Estimates, from a fitted model

Columns: ML-estimated bulk modulus [gigapascals]; ML-estimated characteristic Debye temperature [K]; ML-estimated isotropic shear modulus [gigapascals]; ML-estimated enthalpy of formation [eV/atom]; ML-estimated volume per atom [Å³]
YAgSi: 100, 370, 60, -0.64, 19.77
Ni₅N₃: 200, 440, 80, 0.02, 9.29
Mg₃As₁.₉₉Te₀.₀₁: 52, 320, 25.7, -0.76, 23.2
Li₁₃P₄I₃N₁₀: 60, 450, 39.2, -1.00, 12.89
Ti3Si0.4Ge0.6C2: 170, 730, 133, -0.90, 12.15
NdSiSe: 74, 300, 42.3, -1.48, 23.6
Ce₁₆Rh₁₀Au₃: 66, 150, 18.7, -0.74, 24.2
PrNb₂: 90, 170, 21.4, 0.03, 22.5
Fe₂Si₃ (P6₃/mmc): 180, 690, 120, -0.34, 12.21
Zr2.94C0.06N1.29 (R-3m): 160, 400, 82, -1.32, 16.40
Cr(Nd3S4)2: 76, 270, 35.3, -2.17, 23.3
SrZn₇Pt₂: 90, 270, 37.3, -0.44, 17.02
Sr2CrNiPO3: 100, 370, 55, -2.21, 14.84
LiPt₃: 200, 280, 77, -0.36, 14.13
Zn₃Cr₆Pd₂S₄Se₁₂: 71, 260, 30.4, -0.71, 20.0
KAl: 17, 220, 7.4, -0.01, 36.6